A fitted model's guesses for real and hypothetical materials (not calculations):

Within ML-DFT (r2SCAN), Y3Ag4Ge6Au8(010) surface [Cmmm] is found to have an E_ads(S) from r2SCAN of -0.5 eV.
The (103) surface of Nb12IrPd2Rh [I4/mmm] was studied in an ML model of the study of adsorption in HSE06+D4 (starting from r2SCAN's structures), where its HSE06+D4 adsorption energy of oxygen equals -2.9 eV.